Machine-learning estimates, not calculations

Crystal & Method & W_sep [J m⁻²] \\
\hline
Pnma PdSi(011) on P4/mmm CoPt(100) & estimated r2SCAN+rVV10 & 3.5 \\